These calculated values have been blurred a little, so none is exact

[approximate r2SCAN] SnO2 (P42/mnm), migration of interstitial Au, rutile, charge +3: kinetic barrier to long-range diffusion (along [0 0 1]) = 1 eV